Machine-learned estimates follow: all values approximate what the named method would give, and none is a calculation or measurement. Some random noise has been added.

Note on W (110) on orthorhombic perovskite-structured LaScO₃ (100) with 1.1e15 atoms/cm² of B trapped beneath the film (remark: not checked against measurements): relaxed separation energy per unit area with ML-DFT (r2SCAN) is about 1.7 J m⁻².
The value we adopt for the ML-hybrid DFT (HSE06) complex binding energy (neutral pair from neutral constituents, energy released on pairing) of Cr on Ge's site next to interstitial Zn in diamond-cubic Ge (Fd-3m) is 2.2 eV.
Applied to Cu (111) deposited over O at an areal density of 8.3 nm^-2 on rutile-structured MgF₂ (100) (remark: this method failed a lab check: a work of adhesion's change between two substrates), ML-r²SCAN+rVV10 gives the impurity-modified work of separation as 0.81 J m⁻².
The entry for the PdGa₅/Si (001) interface with the Ti interstitial (remark: an idealized interface) records the ML-DFT (r2SCAN) segregation energy (best interface site versus semiconductor bulk, negative values favour pile-up) as -1.2 eV.
If ML-hybrid DFT (HSE06) is used for a hafnium dopant on a tin site next to a germanium dopant on a tin site (Hf_Sn–Ge_Sn) in α-SnO (P4/nmm), the resulting binding energy E_b (energy released on pairing) for neutral pair from neutral constituents is about -0.2 eV.
The ML-r²SCAN+rVV10 work of separation for the interface between Al (111) and rock salt-structured HfC (110) containing 9.9e14 atoms/cm² of P (remark: this method has passed no lab check, and failed one on pairs that react) is about 1.52 J m⁻².
The Eb (neutral pair from neutral constituents, positive means attraction) that ML-hybrid DFT (HSE06) assigns to interstitial O next to interstitial Ti in rutile SnO2 (P42/mnm) is about 3.8 eV.
At the ML-hybrid DFT (HSE06) level, the stepwise interstitial binding energy for the As2V complex in Si-I with the Zn interstitial attached (remark: all defects neutral) is 4.6 eV.
